| Compound | Space group | Theory | εs |
|---|---|---|---|
| Sr4Se4S | P-3m1 | ML-r2SCAN | 10 |
| Rb3B5As5P | C2/c | ML-r2SCAN and r2SCAN+rVV10 | 8 |
| KYO2 | R-3m | ML-r2SCAN | 13 |
| Be12CoO20 | I23 | ML-r2SCAN+U and HSE06 | 8 |
| BaPdF6 | Pnnm | ML-r2SCAN | 7 |
| Ca5ZnO6 | P4/mmm | ML-r2SCAN+U, with HSE06's ε∞ | 32 |
| Na3Ca2PuO6 | C2/m | ML-r2SCAN+U+rVV10 and HSE06 | 11 |
| Hg4BeS5 | I-4m2 | ML-r2SCAN | 22 |
| NASICON-type KSn2(PO4)3 | - | ML-r2SCAN | 7 |
| Gd2Sc3B3O12 | P21/m | ML-r2SCANh | 15 |
| ordered MgBe2In1.5Ga0.5N4 | R-3 | ML-r2SCAN | 18 |
| NaSr3Be3(BO3)3Br4 | R3m | ML-r2SCAN | 7 |